Learned estimates of DFT results for known or invented materials.

1L-BiOBr/Au(110) interface
functional: ML-r²SCAN+rVV10 with HSE06 band edges
remark: this method failed a lab check
barrier height ΦBn: -0.28 eV

K0.5Na0.5Ta0.5Nb0.5O3/CaZrO3 heterostructure on a (001) Sr0.5Ca0.5Zr0.75Ti0.25O3 substrate
functional: an ML model of a dielectric-dependent hybrid+SOC
remark: this method failed a lab check
valence band offset Ev(first layer) − Ev(second layer): 0.48 eV

Bi(0001) on Mo2C(110) (ζ-Fe2N structure)
functional: ML-r²SCAN+rVV10
remark: this method failed a lab check
separation work: 1.99 J/m^2

a-SnGeSe (atomic ratio Sn:Ge:Se = 17:17:66)
functional: ML-r²SCAN+rVV10
remark: a learned potential made the glass
modulus of elasticity: 18.6 GPa

Cd3Fe12GeSe16 (I-43m), (310) facet
functional: ML-r2SCAN
surface energy per unit area: 0.49 J/m^2

Ir(111) coating on B-type pentoxide-type Nb2O5(111)
functional: ML-r²SCAN+rVV10 with HSE06 band edges
barrier height ΦBn: 0.91 eV

Al3In3SiS8 (P4222)
functional: ML-HSE06
predicted band gap: 1.17 eV

InTiHfC (P63mc), (10-10) facet
functional: ML-r2SCAN
work function φ: 3.92 eV